ML-r2SCAN with HSE06 band edges gives a Sc-on-Er antisite (ScEr) in ErScSeS2 (space group #62) (in the growth that favours it most) (remark: further charges may be stable) a formation energy with Fermi level in mid gap of 0.19 eV.